Predictions of a model fitted to DFT for possibly hypothetical materials (not calculations).

ML-r2SCAN+U and HSE06 run on Li9Mo13O24 (space group C2/m, no. 12) finished: ε∞ = 5.22
ML-r2SCAN+U+rVV10 and HSE06 run on Co2FeSbO6 (space group Pna21, no. 33) finished: ε∞ = 4.49
ML-r²SCAN run on NaAcN2H2 (space group R-3m, no. 166) finished: r2SCAN high-frequency relative permittivity = 4.32
ML-r²SCAN run on cesium borohydride (space group P42/nmc, no. 137) finished: ε∞ = 2.36
ML-r2SCAN+U and HSE06 run on FeVCrO7 (space group P-1, no. 2) finished: ε∞ = 4.13
ML-r²SCAN run on Sc2GaF9 (space group P-3m1, no. 164) finished: ε∞ = 2.10
ML-r²SCAN run on Mg31CdO32 (space group Pm-3m) finished: ε∞ = 3.06
ML-r²SCAN run on Li12Ca8NbV3N16 (space group R3m) finished: r2SCAN high-frequency relative permittivity = 5.56
ML-HSE06 run on In2V2O7 (space group Cm) finished: ε∞ = 5.26
ML-HSE06, on the structure from r2SCAN+rVV10 run on Ga5P3Se3 (space group Pmm2) finished: ε∞ (HSE06) = 7.85
ML-r2SCAN0 run on manganese(II) fluoride (space group P-3m1, no. 164) finished: ε∞ = 2.19
ML-r²SCAN run on HAlO2 (space group P1, no. 1) finished: ε∞ = 2.76